At the ML-r2SCAN level, LiIn2S4 [Fd-3m] shows a visible light transmission (VLT) through a 10 nm film of 94 %.
At the ML-r2SCAN level, LiLa2Ag5Pt2 [Pmmn] shows a visible light transmission (VLT) through a 10 nm film of 34.4 %.
According to ML-r2SCAN, Mo₅W₅Au₆ [No. 55] has a visible light transmission (VLT) through a 10 nm film of 14.7 %.
At the ML-r2SCAN level, CrRhSn₂ [No. 63] shows a visible light transmission (VLT) through a 10 nm film of 24.9 %.
At the ML-r2SCAN level, MgGaFePt [No. 51] shows a visible light transmission (VLT) through a 10 nm film of 25.0 %.
According to ML-r2SCAN, CoAl₂Si [No. 165] has a visible light transmission (VLT) through a 10 nm film of 25.1 %.
According to ML-r²SCAN+rVV10, PtHg₂Cl [No. 12] has a visible light transmission (VLT) through a 10 nm film of 35.3 %.
According to ML-r2SCAN, Zn₄GaAl₅ [No. 12] has a visible light transmission (VLT) through a 10 nm film of 9.0 %.
At the ML-r2SCAN level, Y₃Al₂SnGe [No. 119] shows a visible light transmission (VLT) through a 10 nm film of 26.8 %.
At the ML-r2SCAN level, ZnGaAg₄Pd₄Au₁₀ [No. 2] shows a visible light transmission (VLT) through a 10 nm film of 35.6 %.
At the ML-r2SCAN level, ScTi4Po2Ir5W [P2/m] shows a visible light transmission (VLT) through a 10 nm film of 17.4 %.
According to ML-r2SCAN, V4Fe2Si3C3 [C2/c] has a visible light transmission (VLT) through a 10 nm film of 25.9 %.
According to ML-r2SCAN, Ag₅Mo₂Se₅ [No. 164] has a visible light transmission (VLT) through a 10 nm film of 39.1 %.
At the ML-r2SCAN level, Sn4Pd3Mg [P4/mmm] shows a visible light transmission (VLT) through a 10 nm film of 23.0 %.
At the ML-r2SCAN level, Mn₅AlSn [No. 123] shows a visible light transmission (VLT) through a 10 nm film of 28.7 %.
According to ML-r2SCAN, YHfSi [No. 129] has a visible light transmission (VLT) through a 10 nm film of 26.7 %.
According to ML-r2SCAN, Ca₄PtAg₃ [No. 123] has a visible light transmission (VLT) through a 10 nm film of 46.8 %.
According to ML-r2SCAN, MgCu5In4 [P4/mmm] has a visible light transmission (VLT) through a 10 nm film of 15.0 %.
According to ML-r2SCAN, Sc6BiTe4 [Cmcm] has a visible light transmission (VLT) through a 10 nm film of 53.5 %.
At the ML-r2SCAN level, TiGa₂Al₂ [No. 139] shows a visible light transmission (VLT) through a 10 nm film of 15.8 %.
According to ML-r2SCAN, Sr₂Cu₄AlGe₃ [No. 115] has a visible light transmission (VLT) through a 10 nm film of 41.9 %.
At the ML-r2SCAN level, Hf₁₈Cr₂Sb₄MoAs₂ [No. 129] shows a visible light transmission (VLT) through a 10 nm film of 23.4 %.
According to ML-r2SCAN, Y3Ga2Si2 [C2/m] has a visible light transmission (VLT) through a 10 nm film of 27.3 %.
At the ML-r2SCAN level, Na₃AuGa₄ [No. 59] shows a visible light transmission (VLT) through a 10 nm film of 21.3 %.
At the ML-r2SCAN level, MgRhAl2 [P4mm] shows a visible light transmission (VLT) through a 10 nm film of 20.5 %.
At the ML-r2SCAN level, Ta15Fe13Ru2Pt6 [I4/mmm] shows a visible light transmission (VLT) through a 10 nm film of 18.6 %.
At the ML-r2SCAN level, Y₄Mg₂Ge₆Ru₂W [No. 166] shows a visible light transmission (VLT) through a 10 nm film of 25.6 %.
According to ML-r2SCAN, La4CN [Imma] has a visible light transmission (VLT) through a 10 nm film of 43.4 %.
At the ML-r²SCAN+rVV10 level, Mg₃Ta₉Sn₃As₄P₃ [No. 123] shows a visible light transmission (VLT) through a 10 nm film of 24.4 %.
At the ML-r2SCAN level, YAuSi [No. 62] shows a visible light transmission (VLT) through a 10 nm film of 21.3 %.
At the ML-r2SCAN level, HfNiRhIn [No. 139] shows a visible light transmission (VLT) through a 10 nm film of 23.4 %.
According to ML-r2SCAN, HfZn₂Al [No. 38] has a visible light transmission (VLT) through a 10 nm film of 22.5 %.